Provenance: each value below was estimated by a machine-learned model emulating the named method, and none was calculated or measured. Some random noise has been added.

Note that the surrogate r2SCAN relaxed adhesion energy (work per area to split the interface, minimized over which surface keeps the impurity) for Cr(110) on PbWO4(101) (scheelite structure) with H at 6.5 atoms per nm² trapped beneath the film (remark: not checked against measurements) is 0.39 J/m2.
Density functional theory with surrogate HSE06 puts the interstitial binding energy (relative to the existing neutral cluster and a distant neutral interstitial, positive if bound) for an extra Hf atom between lattice sites added to the NV complex in Ge (Fd-3m) at 5.27 eV.
The surrogate HSE06 result for the neutral-state binding energy of a complex of a single Bi atom replacing O and an extra Hf atom between lattice sites at nearest-neighbour separation in MgO is about 6.6 eV.
Method: surrogate HSE06; property: neutral binding energy (referenced to the two isolated neutral defects, positive if pairing is favoured); structure: the first-neighbour pair formed by Al occupying one Si site and B on the Si sublattice in SiGe, ordered as zinc blende (the real alloy is random); value: 0.4 eV.
Within the surrogate r2SCAN+rVV10 approximation, the work of separation after relaxation for In(101) deposited over 8.6e14 H atoms per square centimetre on HfO2(001) (tetragonal zirconia structure) (remark: this method failed a lab check: a work of adhesion's change between two substrates) takes the value about 0.3 J/m2.
We consider the Mg-on-Mo substitution adjacent to a single Ga atom replacing Mo in bulk 2H-MoS2, for which the surrogate HSE06 pair stabilization energy (energy saved by combining two neutral defects into a neutral complex) is 0.9 eV.
When one Ru atom in an interstitial position at the interface of LaGa2 on Si(110) (remark: an idealized interface) is treated with surrogate r2SCAN, the segregation energy per atom (most stable interface position minus a position inside the semiconductor) is -2.4 eV.
The short answer is that the surrogate r2SCAN+rVV10 relaxed separation work (lower of the values for leaving the impurity on the film or on the substrate) for an overlayer of Rh(111) on olivine-type BeAl2O4(100) with 5.2 Cl atoms per square nanometre at the buried interface (remark: this method failed a lab check: a work of adhesion's change between two substrates) is 0.65 J/m2.
If you need the neutral complex binding energy for Te substituting for Si adjacent to substitutional Ge in Si (Fd-3m), surrogate HSE06 gives 0.7 eV.
In the surrogate r2SCAN+rVV10 description of ThO2(111) (fluorite structure) covered first with 1.1e15 N atoms per square centimetre and then with Rh(111) (remark: this method failed a lab check: a work of adhesion's change between two substrates), the impurity-modified work of separation is 1.19 J/m2.
As for one Ni atom in an interstitial position immediately neighbouring the Br-on-C substitution in SiC (F-43m), the binding energy (energy released when two neutral defects form a neutral pair) with surrogate HSE06 comes out at 0.4 eV.
Here the interfacial dopant segregation energy for the N-on-Si substitution placed at the NbO-on-Si(111) interface (remark: an idealized interface) is given by surrogate r2SCAN as -2.9 eV.
Surrogate r2SCAN+rVV10 puts the impurity-modified work of separation for the Pt(111)/antifluorite-type Li2O(111) interface after the addition of Al at 0.56 monolayer coverage (remark: this method failed a lab check: a work of adhesion's change between two substrates) at 1.6 J/m2.
If you need the interfacial work of separation (both surfaces relaxed, impurity retained by the one that binds it more strongly) for the Rh(111)/monoclinic tungsten trioxide-type WO3(010) stack with 5.4 Si atoms per square nanometre between the layers (remark: this method failed a lab check: a work of adhesion's change between two substrates), surrogate r2SCAN+rVV10 gives 1.5 J/m2.
Within surrogate HSE06, the binding energy (energy released when two neutral defects form a neutral pair) for the nearest-neighbour pair of the Bi_S substitutional defect and Nb at an interstitial site in ZnS (F-43m) comes to about 3.6 eV.
For a system consisting of an overlayer of Mg(0001) on calcium hexaboride-type LaB6(111) with 0.69 ML of Ti at the buried interface (remark: not checked against measurements), the surrogate r2SCAN film-substrate work of separation (including relaxation, with the impurity remaining on the surface where it is more stable) is 1.83 J/m2.
The surrogate r2SCAN bulk-to-interface segregation energy for S substituting for Si where amorphous Nb0.9Ti0.1O2.45 meets SiGe(001) (remark: an idealized interface; a learned potential made the glass) is about -1.2 eV.
